Cu₄O(SO₃)₃ (space group P1̄, no. 2) / ML-r²SCAN and HSE06 / refractive index 1.81
BaMgTaN₃ (space group Cmcm, no. 63) / ML-r²SCAN / refractive index 2.55
In2RaMo2O8 (space group R-3m) / ML-HSE06 / refractive index 1.98
Ca₆MoWN₈ (space group I4̄2m, no. 121) / ML-HSE06 / refractive index 2.18
AlRuO₄ (space group Cm, no. 8) / ML-r²SCAN / refractive index 3.22
Si₃N₄ (space group P6₃/m, no. 176) / ML-HSE06 / refractive index 2.00
Rb₂ReO₄ (space group C2/m, no. 12) / ML-r²SCAN+U and HSE06 / refractive index 1.612
SrIrTlH6 (space group F-43m) / ML-r²SCAN / refractive index 2.31
Zn₂GeO₄ (space group C2/m, no. 12) / ML-HSE06 / refractive index 1.91
Hf₂Zn₂In₃GaS₁₂ (space group P1̄, no. 2) / ML-r²SCAN and r²SCAN+rVV10 / refractive index 2.60
Ag₃Sn₂Si₃B₆ (space group I4̄3m, no. 217) / ML-r²SCAN / refractive index 4.42
C2H5SrN3O5S (space group P-1) / ML-r²SCAN and r²SCAN+rVV10 / refractive index 1.595
Ga₃PTeSe₂ (space group C2/m, no. 12) / ML-r²SCAN and r²SCAN+rVV10 / refractive index 2.88
Ra15TiO17 (space group Pmm2) / ML-HSE06 / refractive index 1.94
AlGa2Bi3O12 (space group P2/c) / ML-r²SCANh, of the electrons alone, at long wavelengths / refractive index 2.26
Si(N₃)₂ (space group Fddd, no. 70) / ML-r²SCAN / refractive index 1.630